Estimates, from a fitted model

Columns: ML-estimated band gap energy [eV]; ML-estimated static dielectric constant; ML-estimated T_m [kelvin]; ML-estimated enthalpy of formation from the elements [eV/atom]; ML-estimated bulk modulus [GPa]
CsFe$_{12}$SbTe$_{11}$S$_3$: 0.51 18 1076 -0.33 29.0
Fe$_2$Si$_{0.9}$Ge$_{0.1}$Se$_4$ (Pnma): 0.82 13 1221 -0.47 48.5
Cs2TeBr4Cl2 (Fm-3m): 2.31 8 923 -1.30 13.4
CsCd$_4$In$_{4.99}$Ga$_{0.01}$Te$_{12}$: 1.41 11 1015 -0.51 21.7
Er$_2$Pd$_2$O$_5$: 1.81 15 1924 -2.50 165
KSrH$_3$: 4.71 10 1029 -0.48 23.5
BYTeO$_6$: 4.58 10 1786 -2.49 146
Bi$_{1.32}$BrLaO$_4$Sb$_{0.68}$: 2.05 29 1331 -2.13 69
Mn$_{0.85}$Co$_{0.15}$O$_2$S$_2$N$_2$: 2.76 6.1 653 -0.51 23.6
Zn$_{0.94}$Ca$_{0.06}$O: 3.27 9 1944 -1.87 134
Si$_{0.8}$Ge$_{0.2}$C (F-43m): 2.59 10 2639 -0.30 222
Rb$_2$PtBr$_{0.05}$I$_{5.95}$: 1.30 8 745 -0.88 14.6
V$_2$Zn$_2$S$_7$ (C2/m): 1.13 14 1143 -0.81 42.0
Cs$_2$SI$_6$: 1.59 8 738 -0.74 12.3
TlIn$_{0.94}$Ga$_{0.06}$Te$_{2.04}$: 0.77 28 999 -0.40 20.3
NaLa$_2$NbO$_6$: 3.98 24 2099 -3.27 92
Mg$_2$CdH$_8$Br$_2$N$_4$: 4.02 6.4 743 -0.64 25.4
P$_{0.03}$Cd$_{0.01}$In$_{0.99}$As$_{0.97}$: 0.46 15 1132 -0.29 59
PbBr1.9I0.1: 3.52 34 654 -0.94 22.4
Ag2PtCoO4: 1.53 11 1412 -0.70 146
Tl$_3$VS$_3$O: 1.74 21 822 -0.81 24.5
La$_2$GeCl$_2$ (R-3m): 0.59 20 1391 -1.95 33.8
Sn$_2$SbS$_{1.69}$Se$_{0.31}$I$_3$: 1.57 35 676 -0.40 20.3
GePb$_{0.67}$S$_{0.3}$I$_{0.0282}$O$_{0.0018}$: 0.63 40 671 -0.10 47.2
KI$_{0.3}$Cl$_{0.7}$: 6.94 4.9 980 -2.08 16.1
BaCe$_2$As$_2$Se$_5$O$_5$: 2.07 13 1184 -1.98 46.6
Na$_2$Zn$_3$(GeS$_4$)$_2$: 3.18 9 1040 -0.90 34.5
KTaSnS5: 1.66 22 1112 -0.98 25.6
Gd2S4O11: 5.21 8 888 -2.19 35.6
Li$_2$CaV$_4$O$_{12}$ (P4/nbm): 2.84 9 1069 -2.55 50
PFe$_2$NO$_4$: 2.39 9 1377 -1.68 104
Y$_2$Pt$_2$O$_5$: 2.05 14 2004 -2.41 183